Calculated results with some random noise added

When a vacancy of O next to interstitial H in o-HfO2 [Pca21] is calculated with approximate HSE06, the energy released by the reaction v_O(+2) + H_i(+1) → v_O–H_i(+3) is -0.05 eV.
When a nearest-neighbor pair of an extra, interstitial H atom and B in place of one N atom in hexagonal BN is calculated with approximate HSE06, the complex binding energy for total charge +1 is 0.6 eV.
When a nearest-neighbor pair of Cl at an O site and Cl at an O site in Cu2O [Pn-3m] is calculated with approximate HSE06 (remark: the host may rearrange around Cl_O(-1)), the binding energy associated with Cl_O(-1) + Cl_O(0) → Cl_O–Cl_O(-1) is 1.46 eV.
We ran approximate HSE06 on the Si_C-Ti_Si complex in 4H-SiC and found that its pair binding energy at total charge +3 is 1.03 eV.
We ran approximate HSE06 on a nearest-neighbor pair of interstitial hydrogen and a germanium atom occupying a silicon site in diamond cubic Si [Fd-3m] and found that its binding energy (positive if they attract) (Ge_Si(0) + H_i(+1) → Ge_Si–H_i(+1)) is 0.04 eV.
We ran approximate HSE06 on a nearest-neighbor pair of a H atom at an interstitial site and a vacant O site in rutile TiO2 (remark: sensitive to the host's soft mode; v_O–H_i(+3) may not be converged) and found that its equilibrium binding energy at mid-gap is -0.29 eV.
When interstitial oxygen beside silicon in place of one gallium atom in InGaZnO4 [P2/m] (an ordered alloy) is calculated with approximate HSE06, the binding energy (positive if they attract) (Si_Ga(+1) + O_i(-2) → Si_Ga–O_i(-1)) is 1.68 eV.
When a complex of substitutional lithium on the magnesium sublattice and nitrogen on the oxygen site in rock-salt MgO is calculated with approximate HSE06, the binding energy of the complex formed via Li_Mg(-1) + N_O(-1) → Li_Mg–N_O(-2) is -1.11 eV.
When phosphorus substituting for germanium beside gallium substituting for germanium in germanium is calculated with approximate HSE06, the E_B (neutral) is 1.8 eV.
We ran approximate HSE06 on C on Al's site next to Zn on Al's site in α-Al2O3 (remark: C_Al–Zn_Al(-3) has rearranged away from the named sites; the host may rearrange around C_Al–Zn_Al(-3); the host may rearrange around C_Al(-2)) and found that its binding energy (attraction positive) for C_Al(-2) + Zn_Al(-1) → C_Al–Zn_Al(-3) is -0.11 eV.
When one Si atom in place of a host Sb atom next to a single Ga vacancy in zinc-blende GaSb is calculated with approximate HSE06 (remark: Si_Sb–v_Ga can rearrange into a lower defect), the energy lowering upon pairing, Si_Sb(-1) + v_Ga(-1) → Si_Sb–v_Ga(-2) is -0.39 eV.
We ran approximate HSE06 on Sc occupying one Zr site adjacent to H at an interstitial site in monoclinic ZrO2 [P21/c] and found that its neutral binding energy is 4.64 eV.